Estimates, from a fitted model

For each compound: ML-estimated energy gap [eV]; ML-estimated formation enthalpy [eV/at.]; ML-estimated volume per atom [Å³]
R-3c AuC₂Na₃: 2.10 0.03 20.0
AgAl₀.₉₉Ga₀.₀₁Te₂: 2.20 -0.43 29.6
BiSeCl: 1.52 -0.67 27.4
Sr0.98Ba0.02TiO3: 3.24 -3.47 11.91
Cs₂GeSe₄: 2.07 -0.91 35.9
Cs₂HgS₂(H₂O)₂: 2.95 -0.94 19.88
Sr₁.₇₅Ca₀.₂₅VO₄: 0.49 -3.08 13.13
Mg₀.₀₃In₀.₉₇Te₀.₀₃As₀.₉₇: 0.57 -0.29 28.0
BaLiSc3S6: 2.23 -2.16 21.1
KSbZr₂Se₆: 1.26 -1.19 28.7
BaGdNaSe2.2S0.8: 2.97 -2.07 27.8
Fm-3m Pb₀.₉₆Bi₀.₀₄Te₀.₅₅Se₀.₃₅S₀.₁: 0.26 -0.40 30.9
NiBr₀.₃Cl₁.₇: 3.20 -1.01 21.0
RbSmCs₂Br₆: 4.99 -2.17 42.0
Fe0.96Co0.04As2: 0.19 -0.29 15.18
Sn₉MoO₂₀: 3.58 -1.97 11.75
InSb2S4I: 1.78 -0.42 26.3
Sn₀.₄₉₈₅Ge₀.₄₉₈₅Se: 0.95 -0.38 24.9
WSe₀.₃₉Te₁.₆₁: 0.54 -0.22 24.6
V₀.₉I₀.₁O₂: 1.30 -2.34 13.04
I4/mmm Ba₃Ga₂O₅I₂: 4.06 -2.53 22.5
Zn₀.₅S₀.₈₅In₀.₅P₀.₁₅: 2.03 -0.75 22.4
P2₁/c Cs₀.₂₅Rb₀.₇₅CdAsS₃: 2.52 -0.76 27.6
La₄Na₂Ag₄S₉: 2.30 -1.56 22.9
Ba₂MnHoSbO₈: 1.90 -2.77 13.89
Ag6PO5F: 2.23 -0.97 14.51
Pb0.88Cd0.12Br2: 3.53 -0.96 30.8
Yb₂Y₃Ag₃I₆Cl₁₂: 2.97 -1.84 31.0
Cu₆.₄Ag₁.₆SnSe₆: 0.83 -0.25 19.79
Mo₀.₉W₀.₁S₀.₂₈Se₁.₇₂: 1.63 -0.79 19.82
Cu0.25Co0.75TaN2: 0.84 -0.74 10.37
As₂Cu₄.₉₇O₁₀Zn₀.₀₃: 2.62 -1.11 11.87